# Surrogate-model predictions for materials that may not exist (not first-principles results)

We ran ML-r2SCAN meta-GGA on La<sub>5</sub>AsRu<sub>3</sub>Pt<sub>3</sub> [C2/m, monoclinic] and found that its estimated band gap is 0.0 eV.
When K<sub>6</sub>Rb<sub>2</sub>NaTl<sub>3</sub>Cl<sub>12</sub> [P2/m, monoclinic] is calculated with ML-r²SCAN+rVV10, the mean electron effective mass is 0.9 electron masses.
When the (112) surface of BaCaF<sub>4</sub> [I4<sub>1</sub>/a, tetragonal] is calculated with ML-r2SCAN meta-GGA, the ionization potential is 8.0 eV.
We ran ML-r²SCAN+rVV10 on C<sub>10</sub>H<sub>10</sub>F<sub>2</sub>Se<sub>2</sub> [P-1, triclinic] and found that its mean electron effective mass is 2.6 electron masses.
We ran ML-r²SCAN+rVV10 on the rock salt-structured HfN (001)–Rh (001) interface (remark: this method failed a lab check) and found that its work of separation is 4.5 J/m².
When FeCrO<sub>4</sub>Cl [C2/m, monoclinic] is calculated with ML-r²SCAN+U (remark: without LO-TO splitting), the highest zone-center phonon frequency is 982 cm⁻¹.
We ran ML-r2SCAN meta-GGA on Sr<sub>2</sub>Y<sub>2</sub>MgPb<sub>3</sub>O<sub>12</sub> [P4/m, tetragonal] and found that its mean lattice thermal conductivity with one isotope of each element at 300 K by the Boltzmann equation in r2SCAN is 2.8 W/(m K).
When YCr<sub>2</sub>SbO<sub>6</sub> [Pc, monoclinic] is calculated with ML-HSE06 hybrid DFT, the estimated band gap is 3.0 eV.